Approximate values: calculated results with some random noise added.

If approximate HSE06 hybrid DFT is used for a defect pair of substitutional Al and interstitial Fe (Al_Si–Fe_i) in Si, the resulting transition level ε(+/0) measured from the VBM is 0.3 eV.
For WTe2 on PtS2, we find the approximate r2SCAN+rVV10 with HSE06 band edges ΔE_c (top layer relative to the bottom layer) to be 0.6 eV.
The approximate r2SCAN meta-GGA result for the energy to transfer the dopant from the Al0.25Ga0.75As interior to the interface of N_As at the Al0.25Ga0.75As/GaAs(001) interface (impurity sheet density 1.56×10¹⁴ cm⁻²) is -0.01 eV.
Method: approximate HSE06 (VASP, unrelaxed, k points: 2, spin orbit: False); property: Φ_Bn shift; structure: Sb for Si in plane 2 (site 2, with 1 Ti and 4 Si as neighbours) at a contact of amorphous Ti0.50Si0.50 on Si, sample 7; value: about -0.24 eV.
Estimated transition level ε(2+/0) measured from the VBM for a defect pair of substitutional As and substitutional Bi (AsGe–BiGe) in Ge (approximate HSE06 hybrid DFT): 0.61 eV.
In this work, the metastable transition level ε(2-/3-) measured from the VBM for a defect pair of C incorporated on the Al sublattice and Y incorporated on the Al sublattice (CAl–YAl) in α-Al2O3 (R-3c) (remark: C_Al–Y_Al(-3) can rearrange into a lower defect; C_Al–Y_Al(-3) is lower with its parts further apart; C_Al–Y_Al(-3) has rearranged away from the named sites) at the approximate HSE06 hybrid DFT level is about 5.85 eV.
If you need the ΔE_c (top layer relative to the bottom layer) for a BiOCl/antimonene van der Waals heterostructure, approximate r2SCAN+rVV10 with HSE06 band edges gives -1.15 eV.
This section concerns Ru interstitial migration in ZnSe (q=+2) (remark: The program warned of excitonic_instability at the lowest form or on the highest hop, so an electronic state may not be the lowest; At the highest saddle the closed shell isn't the lowest electronic state; If the spin changes on the way, to 2 unpaired electrons, the barrier in r2SCAN in the smaller cell could be as low as 1.50 eV; If the spin changes on the way, to 4 unpaired electrons, the barrier in r2SCAN could be as low as 1.34 eV), whose three-dimensional migration energy in approximate HSE06 hybrid DFT is about 2.34 eV.
For reference, the approximate r2SCAN+rVV10 with HSE06 band edges ΔE_c (film relative to the substrate) for BaTe2(112)/SrTe(100) is -0.86 eV.
For reference, the approximate HSE06 + SOC Φ_Bn shift for As substituting for Ge in plane 3 (site 1, 4 Ge neighbors) at the a-Ti0.50Ge0.50/Ge interface, sample 2 is about -0.4 eV.
